A fitted model's guesses

ML-r2SCAN, with HSE06's ε∞ predicts that delafossite PrCuO$_2$ has a static dielectric constant ε$_0$ of 11. ML-PBEsol+U predicts that pyrochlore holmium stannate has a static dielectric constant ε$_0$ of 19. ML-r2SCAN and r2SCAN+rVV10 predicts that CuAlCOBr$_4$ (P$\bar{1}$, triclinic) has a static dielectric constant ε$_0$ of 4.4. ML-DFT (r2SCAN) gives YNa(CO$_3$)$_2$ (C2/c, monoclinic) a static dielectric constant ε$_0$ of 7. ML-r2SCANh predicts that MgTiSe$_2$F$_2$ (I$\bar{4}$3m, cubic) has a static dielectric constant ε$_0$ of 18. ML-DFT (r2SCAN) predicts that MgZnZr2O6 (R3) has a static dielectric constant ε$_0$ of 19. ML-r2SCAN+U and HSE06 gives FeAsPO$_7$ (P2$_1$/m, monoclinic) a static dielectric constant ε$_0$ of 9. ML-DFT (r2SCAN) gives Mg3HfO5 (P63/mmc) a static dielectric constant ε$_0$ of 14. ML-r2SCAN+U and HSE06 predicts that SrNiMnO4 (Imma) has a static dielectric constant ε$_0$ of 13. ML-DFT (r2SCAN) predicts that Ca2LaSbO6 (Pm) has a static dielectric constant ε$_0$ of 19. ML-r2SCAN and r2SCAN+rVV10 predicts that B$_{10}$Sb$_3$Te$_6$As$_3$ (P$\bar{1}$, triclinic) has a static dielectric constant ε$_0$ of 10. ML-r2SCAN+U and HSE06 gives Li2ThZrAg2F12 (Pna21) a static dielectric constant ε$_0$ of 10. ML-r2SCAN and r2SCAN+rVV10 gives AgHgSI (Pmma, orthorhombic) a static dielectric constant ε$_0$ of 12. ML-DFT (r2SCAN) predicts that KOH·4H$_2$O (P2$_1$/c, monoclinic) has a static dielectric constant ε$_0$ of 5.4. ML-hybrid DFT (HSE06) predicts that Pb3WSe6 (R3) has a static dielectric constant ε$_0$ of 36. ML-DFT (r2SCAN) predicts that RbZn$_2$(GdO$_3$)Cl$_2$ (R32, rhombohedral) has a static dielectric constant ε$_0$ of 8. ML-r2SCAN+U and HSE06 predicts that FeNbO$_4$Cl (P2, monoclinic) has a static dielectric constant ε$_0$ of 25. ML-r2SCAN+U, with HSE06's ε∞ gives Li2NiTiO4 (Pbcm) a static dielectric constant ε$_0$ of 30. ML-r2SCAN+U, with PBEsol+U's ε∞ predicts that Mn$_4$Ti$_3$Ge$_2$O$_{18}$ (C2/m, monoclinic) has a static dielectric constant ε$_0$ of 26. ML-DFT (r2SCAN) predicts that K$_7$LaIrTa$_7$O$_{24}$ (F222, orthorhombic) has a static dielectric constant ε$_0$ of 58. ML-r2SCAN and HSE06 gives gadolinium pyrogermanate (P4$_1$2$_1$2, tetragonal) a static dielectric constant ε$_0$ of 11. ML-DFT (r2SCAN) gives Li2ZnSiO4 (Pmn21) a static dielectric constant ε$_0$ of 6.3. ML-DFT (r2SCAN) gives Sc$_5$H$_2$Cl$_3$O$_5$ (Pmmn, orthorhombic) a static dielectric constant ε$_0$ of 11. ML-hybrid DFT (HSE06) predicts that Sr$_3$HfMo$_3$O$_{14}$ (P1, triclinic) has a static dielectric constant ε$_0$ of 12.